Estimates, from a fitted model

For each compound: ML-estimated bandgap [electron-volts]; ML-estimated Debye temperature Θ_D [K]
AgS2Sm | 2.17, 242
Co0.94Mn0.06O (R-3m) | 2.84, 498
CoK4O4 | 1.27, 274
AsLiS5Sn | 2.19, 243
Cd4CsSe12Y5 | 2.06, 196
H3Hg5N2O5Zr | 2.23, 181
CaFeO8Os3 | 0.28, 398
Ge2InLiSe6 | 2.25, 204